Output of a DFT surrogate for known or invented materials (not simulated directly):

According to ML-r²SCAN+rVV10 with HSE06 band edges, palladium(111) on top of BaO-ended barium zirconate (001) has an n-type SBH of 2.49 eV.
According to ML-hybrid DFT (HSE06), hexagonal potassium hexafluorogermanate (P63mc, hexagonal) has an ε∞ of 1.95.
At the ML-r²SCAN+rVV10 level, hexagonal BaAg5(0001) deposited on ferroelectric orthorhombic hafnium oxide (100) (remark: this method failed a lab check) shows an ideal work of separation (W_sep) of 0.91 J/m2.
According to ML-DFT (r2SCAN), Sr on InAlAs2(110) has a specific interfacial energy of -2.35 J/m2.
According to ML-DFT-PBEsol, hexagonal TaAu2 (P6/mmm, hexagonal) has a modulus of rigidity of 80 GPa.
At the ML-r²SCAN+rVV10 level, the (001) surface of Sc5GeO5 (C2/m) shows a workfunction of 3.41 eV.
At the ML-r²SCAN+rVV10 with HSE06 band edges level, orthorhombic Sr3P4(010) covered by cubic LaPb3(110) (remark: this method failed a lab check) shows an n-type SBH of 0.39 eV.
According to an ML model of the study of adsorption in HSE06+D4 (starting from r²SCAN's structures), the (20-21) surface of FeHgSn2 (P-6m2) has an adsorption energy ΔE_H calculated with HSE06+D4 of -0.16 eV.